crystal, symmetry, system, theory, remark, ε(0/1-) − Ev [eV]
Ba₃NF₃, No. 11, O_{F}, ML-DFT-HSE06, further charges may be stable, 0.54
TiNbO₄, No. 8, Zn_{Ti}, ML-r2SCAN with HSE06 band edges, further charges may be stable, 0.44
Ba₃La₂Sb₄, No. 146, Tl_{Ba}, ML-r2SCAN with HSE06 band edges, further charges may be stable, 0.09
Ca₂(BO₃)F, No. 62, As_{B}, ML-DFT-HSE06, further charges may be stable, 4.37